Approximate values from a learned model for known or invented materials.

* LaScO₃(001)–Ca(001) interface: ML-r2SCAN+rVV10 (remark: this method failed a lab check) W_sep 1.13 J/m2
* CdF₂(111)–Os(0001) interface: ML-r2SCAN+rVV10 (remark: this method failed a lab check) W_sep 0.97 J/m2
* Pt(001) on W2B(101) (CuAl2 structure): ML-r2SCAN+rVV10 (remark: this method failed a lab check) W_sep 5.49 J/m2
* AlF₃(101̄0)–Ga(010) interface: ML-r2SCAN+rVV10 (remark: this method failed a lab check) W_sep 0.20 J/m2
* α-cristobalite-type SiO₂(001)–CuAu(101) interface: ML-r2SCAN+rVV10 (remark: this method failed a lab check) W_sep 1.39 J/m2
* NaCl(001)–Bi(0001) interface: ML-r2SCAN+rVV10 (remark: this method failed a lab check) W_sep 0.21 J/m2
* TiC(110)–Cu(111) interface: ML-r2SCAN+rVV10 (remark: this method failed a lab check) W_sep 3.64 J/m2
* Pt3Sn(111) on OsB2(210) (ruthenium diboride structure): ML-r2SCAN+rVV10 (remark: this method failed a lab check) W_sep 3.14 J/m2
* Sc₂O₃(110)–Au(001) interface: ML-r2SCAN+rVV10 (remark: this method failed a lab check) W_sep 0.93 J/m2
* BiOCl(001)–Ti(0001) interface: ML-r2SCAN+rVV10 (remark: this method failed a lab check) W_sep 2.05 J/m2
* Ni₂Si(101)–Tl(0001) interface: ML-r2SCAN+rVV10 (remark: this method failed a lab check) W_sep 1.72 J/m2
* PtSi(011)–Fe(110) interface: ML-r2SCAN+rVV10 (remark: this method failed a lab check) W_sep 3.49 J/m2